Crystal & Space group & Functional & Elastic stiffness constant C$_{44}$ [GPa] \\
\hline
Ti$_{3}$Ir$_{2}$Ga$_{3}$ & Pm, monoclinic & ML-r2SCAN & 77.9 \\
ScRu$_{2}$Si$_{2}$ & I4/mmm, tetragonal & ML-r2SCAN & 58.7 \\
Sc$_{2}$Zn$_{2}$Sn & P6$_{3}$/mmc, hexagonal & ML-r2SCAN & 53.8 \\
Y6BiSe5 & C2/m & ML-r2SCAN & 66.0 \\
Cu$_{2}$AuO & P4/mmm, tetragonal & ML-r2SCAN & 10.9 \\
MgFe$_{5}$Co$_{3}$Ag$_{2}$Au$_{5}$ & Amm2, orthorhombic & ML-r2SCAN & 50.3 \\
Ba$_{5}$ZrGa$_{3}$Si$_{3}$As$_{4}$ & C2/m, monoclinic & ML-r2SCAN & 26.8 \\
HfRhAl & Pnma, orthorhombic & ML-r2SCAN & 69.6 \\
NiInCr$_{4}$O$_{8}$ & F$\bar{4}$3m, cubic & ML-r2SCAN & 78.8 \\
La$_{4}$H$_{14}$N$_{2}$O$_{11}$S$_{2}$U & C2/c, monoclinic & ML-r2SCAN+rVV10 & 24.5 \\
C$_{4}$H$_{14}$Ge$_{2}$O$_{11}$Mo$_{2}$Pu & C2/c, monoclinic & ML-r2SCAN+rVV10 & 14.7 \\
Ga$_{3}$InCN & Pm$\bar{3}$m, cubic & ML-r2SCAN & 53.3 \\
GdMg$_{8}$CdIn$_{6}$Pd$_{2}$ & Cmcm, orthorhombic & ML-r2SCAN & 27.6 \\
V4MoNi5 & P4/mmm & ML-r2SCAN & 127.2 \\
Tl$_{2}$MgI$_{4}$ & P2$_{1}$, monoclinic & ML-r2SCAN+rVV10 and r2SCAN & 3.7 \\
Mg2Ru & I4/mmm & ML-r2SCAN & 65.0 \\